Machine-learning estimates, not calculations

Formula	Theory	Remark	Work of separation [J/m²]
Re(0001) [P63/mmc] grown on SiO2(100) [I-42d]	surrogate r2SCAN+rVV10	this method failed a lab check: work of separation	2.2